Values estimated by a neural network for possibly hypothetical materials (not simulated directly).

Compound; Space group; Case; Theory; Remark; Result
BaAgCuInTe4; I-4; -; ML-r2SCAN+rVV10; -; formation enthalpy -0.65 eV/atom
MgZn3Se4; P-43m; Se on Zn's site; ML-r2SCAN with HSE06 band edges; further charges may be stable; (1+/0) defect level above the top of the valence band 0.70 eV
K2ReO3Cl3; Pnma; (001) surface; ML-r2SCAN+rVV10; -; surface energy 0.21 J m-2
tetragonal KO3; I4/mcm, #140; -; ML-r2SCAN+U; without LO-TO splitting; highest-frequency Γ mode without LO–TO splitting 1104 cm-1
rhombohedral Y2Te3(0001); R-3c, #167; -; an ML model of the study of adsorption in HSE06 (starting from r2SCAN's structures); -; CO adsorption energy (HSE06) -0.28 eV
RbUSbO6; Imma; U on Sb's site; ML-DD-RSH-CAM; further charges may be stable; (1+/0) defect level above the top of the valence band 2.43 eV
In0.9375Al0.0625As–AlSb heterointerface grown on InP0.875Sb0.125(001); -; -; ML-HSE06 with spin–orbit coupling; this method failed a lab check; conduction band offset ΔEc (positive if lower in In0.9375Al0.0625As) 1.10 eV
hexagonal ZrTiZn4(10-10); P6/mmm, #191; -; ML-r2SCAN+rVV10; -; surface energy 2.05 J m-2
orthorhombic FeGeS2; P2_12_12_1, #19; -; ML-hybrid DFT (HSE06); -; high-frequency relative permittivity 9.9
tetragonal Mo2P; P4/nmm, #129; -; ML-DFT (r2SCAN); -; intraband plasma frequency 4.23 eV
In0.625Al0.375As–InAs0.1875P0.8125 heterointerface grown on In0.3125Ga0.6875Sb(001); -; -; ML-HSE06 with spin–orbit coupling; this method failed a lab check; valence band offset ΔEv (positive if lower in InAs0.1875P0.8125) 0.10 eV
hexagonal Y6CuTe2; P-62m, #189; -; ML-r2SCAN+rVV10; -; intraband plasma frequency 2.15 eV